A fitted model's guesses for known or invented materials (not calculations):

Formula & Functional & Interfacial energy [J/m^2] \\
\hline
Rh2Sb/4H-SiC(0001) Schottky contact & ML-r2SCAN & 0.81 \\
ZrRuSi/Ge(100) Schottky contact & ML-r2SCAN & 0.89 \\
WRh3 on Si(111) & ML-r2SCAN & -1.08 \\
RhIn/GaP(110) Schottky contact & ML-r2SCAN & 0.81 \\
Ni3Sb/diamond(100) Schottky contact & ML-r2SCAN & 3.75 \\
NiSi/BAs(001) Schottky contact & ML-r2SCAN & 1.30 \\
TiNi3/GaP(100) Schottky contact & ML-r2SCAN & 0.86 \\
TaRh3 on BAs(110) & ML-r2SCAN & 1.25 \\
Ca5Au2/ZnS(001) Schottky contact & ML-r2SCAN & -2.49 \\
PtAl2/AlGaN2(000-1) Schottky contact & ML-r2SCAN & 1.24 \\
Au3Zn on 4H-SiC(000-1) & ML-r2SCAN & 1.43 \\
ScSi/AlN(10-10) Schottky contact & ML-r2SCAN & 1.79 \\
NbC/β-Ga2O3(100) Schottky contact & ML-r2SCAN & 0.56 \\
Hf on GaN(10-10) & ML-r2SCAN & -2.57 \\
IrGa/Ge(100) Schottky contact & ML-r2SCAN & 0.61 \\
PdCu on CdS(0001) & ML-r2SCAN & 0.68 \\
HfN/Si(100) Schottky contact & ML-r2SCAN & 1.36 \\
Pd5In3/AlAs(001) Schottky contact & ML-r2SCAN & 0.76 \\
ZrIr3/Cd2SeTe(110) Schottky contact & ML-r2SCAN & 0.95 \\
ZrSi2/InGaAs2(110) Schottky contact & ML-r2SCAN & 0.43 \\
Rh2Ge/AlN(0001) Schottky contact & ML-r2SCAN & 2.21 \\
LaPd5 on diamond(111) & ML-r2SCAN & 3.51 \\
HfNi2Ga/N-terminated diamond(110) Schottky contact & ML-r2SCAN & 4.97 \\
ZrCr2/c-BN(110) Schottky contact & ML-r2SCAN & 2.87 \\
CuAl/Si(111) Schottky contact & ML-r2SCAN & 1.02 \\
Pt3Zn/ZnO(0001) Schottky contact & ML-r2SCAN & 1.22 \\
HfOs/Si(111) Schottky contact, with segregated F & ML-r2SCAN & -0.11 \\
Mo2C/CdZnTe2(001) Schottky contact & ML-r2SCAN & 1.69 \\
Sr5Ge3/6H-SiC(000-1) Schottky contact & ML-r2SCAN & 1.65 \\
YGa2/BeTe(110) Schottky contact & ML-r2SCAN & 0.03 \\
Nb5Si3/GaP(100) Schottky contact & ML-r2SCAN & 1.02 \\
ScRe2 on Si(001), with segregated Se & ML-r2SCAN & 0.22 \\